According to ML-r2SCAN+rVV10, potassium indium chloride (KInCl3) [P-3m1] has a bulk modulus of 17 GPa.
At the ML-r2SCAN with HSE06 band edges level, an YH2/β-Ga2O3(001) stack (remark: this method failed a lab check) shows an n-type barrier height of -0.1 eV.